Note: every value here is a machine-learned estimate of the named method's result; none was calculated or measured. Some random noise has been added.

System: a single Ag atom replacing Te and the Sb-on-Mo substitution on neighbouring sites in monolayer MoTe2; functional: ML-estimated HSE06; pair dissociation energy (energy needed to split the neutral pair into isolated neutral defects): 1.17 eV.
Turning to an extra Al atom between lattice sites directly beside interstitial Cu in diamond, the ML-estimated HSE06 binding energy (neutral pair relative to its separate neutral parts, positive if bound) amounts to 3.6 eV.
In this work, the binding energy (energy released when two neutral defects form a neutral pair) for anatase TiO2 with a single Pt atom replacing Ti sitting right next to H on the O sublattice at the ML-estimated HSE06 level is 1.4 eV.
This section concerns Sn substituting for Si immediately neighbouring a vacancy on the Si sublattice in SiC (P63mc) (remark: all defects neutral), whose pairwise binding energy in ML-estimated HSE06 is 0.07 eV.
